{"compound": "HfO2", "space_group": "P21/c", "system": "Mn_Hf center", "method": "ML-r²SCAN with HSE06 band edges", "remark": "further charges may be stable", "charge-state transition level (0/−) referenced to the VBM [eV]": 2.09}
{"compound": "Tb/GaAs(110) interface", "method": "ML-r2SCAN", "interfacial energy γ [J m-2]": -3.44}
{"compound": "Ca6AuZn5", "space_group": "Immm", "method": "ML-r2SCAN", "predicted E_gap [eV]": 0.00}
{"compound": "Im-3m Na(100) grown on Fm-3m LiBr(100)", "method": "ML-r²SCAN+rVV10", "remark": "this method failed a lab check", "separation work [J m-2]": 0.14}
{"compound": "NaInMo2O8", "space_group": "P2/c", "method": "ML-r2SCAN", "high-frequency dielectric constant ε∞": 4.24}
{"compound": "In4ZrTiSe10", "space_group": "P1", "method": "ML-r²SCAN+rVV10", "enthalpy of formation [eV per atom]": -0.91}
{"compound": "La3Sb2Te", "space_group": "P-3m1", "method": "ML-r²SCAN+rVV10, from the Fermi surface", "directionally averaged Drude plasma energy [eV]": 3.17}
{"compound": "Sr23MgHf4O32", "space_group": "P21/m", "method": "ML-r2SCAN", "high-frequency dielectric constant ε∞ (r2SCAN)": 3.43}